Estimates for ideal, clean interfaces

BaMoO3(100)/SnF3(100) stack by estimated r2SCAN+rVV10 (remark: this method failed a lab check: work of separation) => separation work 1.85 J/m²